crystal; space group; system; functional; ionisation energy [eV]
Mn9H7NaO7; No. 2; (010) slab, from the bulk band edges; ML-r²SCAN+rVV10; 3.83
Ca3Ga3PaSi2O14; No. 150; (10-14) slab, from the bulk band edges; ML-hybrid DFT (HSE06); 8.22